{"formula": "In0.6875Ga0.3125P/AlSb on InAs(001)", "xc": "ML-HSE06 + SOC", "remark": "this method failed a lab check", "conduction band discontinuity ΔE_c (positive if higher in AlSb) [eV]": 0.96}
{"formula": "In0.1875Ga0.8125P0.625Sb0.375/Si0.34375Ge0.65625 on Si0.75Ge0.25(001)", "xc": "ML-HSE06 + SOC", "remark": "this method failed a lab check", "conduction band discontinuity ΔE_c (positive if higher in Si0.34375Ge0.65625) [eV]": -0.16}
{"formula": "junction between indium phosphide and GaSb0.25P0.75 on a (001) GaAs substrate", "xc": "ML-HSE06 + SOC", "remark": "this method failed a lab check", "conduction band discontinuity ΔE_c (positive if higher in GaP0.75Sb0.25) [eV]": 0.41}
{"formula": "junction between Ge0.96875Si0.03125 and In0.0625Al0.9375As0.9375P0.0625 on a (001) GaAs substrate", "xc": "ML-HSE06 + SOC", "remark": "this method failed a lab check", "conduction band discontinuity ΔE_c (positive if higher in In0.0625Al0.9375As0.9375P0.0625) [eV]": 0.00}
{"formula": "junction between Ga0.5Al0.5N and Al0.9375In0.0625N on a (10−10) Al0.4375Ga0.5625N substrate", "xc": "ML-HSE06 + SOC", "remark": "this method failed a lab check", "conduction band discontinuity ΔE_c (positive if higher in In0.0625Al0.9375N) [eV]": 0.28}
{"formula": "junction between In0.25Ga0.75As0.3125Sb0.6875 and Ga0.3125Al0.6875As on a (001) GaAs substrate", "xc": "ML-HSE06 + SOC", "remark": "this method failed a lab check", "conduction band discontinuity ΔE_c (positive if higher in Al0.6875Ga0.3125As) [eV]": 0.25}
{"formula": "junction between Ga0.375Al0.625P and Ga0.5Al0.5P on a (001) GaAs substrate", "xc": "ML-HSE06 + SOC", "remark": "this method failed a lab check", "conduction band discontinuity ΔE_c (positive if higher in Al0.5Ga0.5P) [eV]": 0.04}
{"formula": "Si0.21875Ge0.78125/GaAs0.375Sb0.625 on Si0.75Ge0.25(001)", "xc": "ML-HSE06 + SOC", "remark": "this method failed a lab check", "conduction band discontinuity ΔE_c (positive if higher in GaAs0.375Sb0.625) [eV]": 0.07}
{"formula": "junction between gallium arsenide and Zn0.3125Hg0.6875S on a (001) GaAs substrate", "xc": "ML-HSE06 + SOC", "remark": "this method failed a lab check", "conduction band discontinuity ΔE_c (positive if higher in Hg0.6875Zn0.3125S) [eV]": -1.01}
{"formula": "junction between Al0.5In0.5P and AlP0.125As0.875 on a (001) In0.5625Al0.4375P substrate", "xc": "ML-HSE06 + SOC", "remark": "this method failed a lab check", "conduction band discontinuity ΔE_c (positive if higher in AlAs0.875P0.125) [eV]": -0.06}
{"formula": "junction between Al0.0625Ga0.9375As0.5625Sb0.4375 and In0.375Al0.625As0.5625Sb0.4375 on a (001) GaAs0.25Sb0.75 substrate", "xc": "ML-HSE06 + SOC", "remark": "this method failed a lab check", "conduction band discontinuity ΔE_c (positive if higher in In0.375Al0.625As0.5625Sb0.4375) [eV]": 0.45}
{"formula": "Hg0.5625Zn0.4375S/Al0.5Ga0.5As0.9375P0.0625 on ZnSe0.8125Te0.1875(001)", "xc": "ML-HSE06 + SOC", "remark": "this method failed a lab check", "conduction band discontinuity ΔE_c (positive if higher in Al0.5Ga0.5As0.9375P0.0625) [eV]": 1.23}
{"formula": "junction between zinc telluride and Hg0.0625Cd0.75Mg0.1875Se on a (110) ZnTe substrate", "xc": "ML-HSE06 + SOC", "remark": "this method failed a lab check", "conduction band discontinuity ΔE_c (positive if higher in Hg0.0625Cd0.75Mg0.1875Se) [eV]": -1.29}
{"formula": "junction between InP0.875As0.125 and In0.375Al0.5625Ga0.0625As0.9375P0.0625 on a (110) InP substrate", "xc": "ML-HSE06 + SOC", "remark": "this method failed a lab check", "conduction band discontinuity ΔE_c (positive if higher in In0.375Al0.5625Ga0.0625As0.9375P0.0625) [eV]": 0.30}
{"formula": "junction between AlSb0.5625As0.4375 and In0.1875Al0.625Ga0.1875Sb on a (001) InP substrate", "xc": "ML-HSE06 + SOC", "remark": "this method failed a lab check", "conduction band discontinuity ΔE_c (positive if higher in In0.1875Al0.625Ga0.1875Sb) [eV]": -0.01}
{"formula": "junction between In0.25Ga0.75As0.3125Sb0.6875 and Ga0.75Al0.25Sb on a (001) In0.9375Al0.0625As substrate", "xc": "ML-HSE06 + SOC", "remark": "this method failed a lab check", "conduction band discontinuity ΔE_c (positive if higher in Al0.25Ga0.75Sb) [eV]": 0.60}
{"formula": "junction between Ga0.875Al0.125As and GaSb0.6875As0.3125 on a (001) AlAs0.8125Sb0.1875 substrate", "xc": "ML-HSE06 + SOC", "remark": "this method failed a lab check", "conduction band discontinuity ΔE_c (positive if higher in GaAs0.3125Sb0.6875) [eV]": 0.25}
{"formula": "junction between Ga0.1875Al0.8125As and Ga0.0625Al0.9375As on a (001) In0.125Al0.875As substrate", "xc": "ML-HSE06 + SOC", "remark": "this method failed a lab check", "conduction band discontinuity ΔE_c (positive if higher in Al0.9375Ga0.0625As) [eV]": -0.07}
{"formula": "junction between Sn0.09375Ge0.90625 and Ge0.625Si0.375 on a (110) GaAs substrate", "xc": "ML-HSE06 + SOC", "remark": "this method failed a lab check", "conduction band discontinuity ΔE_c (positive if higher in Si0.375Ge0.625) [eV]": 0.08}
{"formula": "junction between Ga0.8125Al0.1875As and zinc sulfide on a (001) AlAs substrate", "xc": "ML-HSE06 + SOC", "remark": "this method failed a lab check", "conduction band discontinuity ΔE_c (positive if higher in ZnS) [eV]": 0.01}
{"formula": "Zn0.1875Cd0.8125Se/In0.125Al0.875As0.5Sb0.5 on GaSb(001)", "xc": "ML-HSE06 + SOC", "remark": "this method failed a lab check", "conduction band discontinuity ΔE_c (positive if higher in In0.125Al0.875As0.5Sb0.5) [eV]": 0.93}
{"formula": "junction between Ga0.5625In0.4375As and Ga0.3125Al0.6875As on a (001) AlAs0.375P0.625 substrate", "xc": "ML-HSE06 + SOC", "remark": "this method failed a lab check", "conduction band discontinuity ΔE_c (positive if higher in Al0.6875Ga0.3125As) [eV]": 0.37}
{"formula": "junction between gallium nitride and Zn0.75Cd0.25O on a (10−10) Al0.1875Ga0.8125N substrate", "xc": "ML-HSE06 + SOC", "remark": "this method failed a lab check", "conduction band discontinuity ΔE_c (positive if higher in Cd0.25Zn0.75O) [eV]": -0.88}
{"formula": "junction between Al0.375Ga0.625As0.8125P0.1875 and Ga0.9375Al0.0625P on a (001) GaAs substrate", "xc": "ML-HSE06 + SOC", "remark": "this method failed a lab check", "conduction band discontinuity ΔE_c (positive if higher in Al0.0625Ga0.9375P) [eV]": -0.31}
{"formula": "junction between Ge0.28125Si0.71875 and Ge0.40625Si0.59375 on a (110) Si0.75Ge0.25 substrate", "xc": "ML-HSE06 + SOC", "remark": "this method failed a lab check", "conduction band discontinuity ΔE_c (positive if higher in Si0.59375Ge0.40625) [eV]": 0.05}
{"formula": "Si0.03125Ge0.96875/In0.0625Al0.9375As0.4375Sb0.5625 on GaAs(110)", "xc": "ML-HSE06 + SOC", "remark": "this method failed a lab check", "conduction band discontinuity ΔE_c (positive if higher in In0.0625Al0.9375As0.4375Sb0.5625) [eV]": -0.22}
{"formula": "In0.625Al0.375As0.3125P0.6875/AlAs0.875P0.125 on GaAs(001)", "xc": "ML-HSE06 + SOC", "remark": "this method failed a lab check", "conduction band discontinuity ΔE_c (positive if higher in AlAs0.875P0.125) [eV]": -0.15}
{"formula": "In0.5625Ga0.4375As0.875P0.125/CdS on GaAs(001)", "xc": "ML-HSE06 + SOC", "remark": "this method failed a lab check", "conduction band discontinuity ΔE_c (positive if higher in CdS) [eV]": -0.20}
{"formula": "junction between In0.375Al0.625As0.25Sb0.75 and aluminum antimonide on a (001) InP substrate", "xc": "ML-HSE06 + SOC", "remark": "this method failed a lab check", "conduction band discontinuity ΔE_c (positive if higher in AlSb) [eV]": -0.08}
{"formula": "ZnTe/In0.4375Ga0.5625As on GaAs(001)", "xc": "ML-HSE06 + SOC", "remark": "this method failed a lab check", "conduction band discontinuity ΔE_c (positive if higher in In0.4375Ga0.5625As) [eV]": -0.99}
{"formula": "junction between Ga0.6875In0.3125N and In0.3125Al0.625Ga0.0625N on a (10−10) AlN substrate", "xc": "ML-HSE06 + SOC", "remark": "this method failed a lab check", "conduction band discontinuity ΔE_c (positive if higher in In0.3125Al0.625Ga0.0625N) [eV]": 0.52}
{"formula": "junction between Ge0.25Si0.75 and Ge0.75Si0.25 on a (110) Si substrate", "xc": "ML-HSE06 + SOC", "remark": "this method failed a lab check", "conduction band discontinuity ΔE_c (positive if higher in Si0.25Ge0.75) [eV]": 0.07}